{"formula": "Pt4Ge5", "sg": "Pnma", "xc": "ML-DFT-r2SCAN", "reflectance (450 nm) [%]": 52.9}
{"formula": "CaSc8Pt10", "sg": "I4/m", "xc": "ML-DFT-r2SCAN", "reflectance (450 nm) [%]": 27.6}
{"formula": "BeInB4", "sg": "Immm", "xc": "ML-DFT-r2SCAN", "reflectance (450 nm) [%]": 37.7}
{"formula": "RhSbS2", "sg": "R-3m", "xc": "ML-DFT-r2SCAN", "reflectance (450 nm) [%]": 47.6}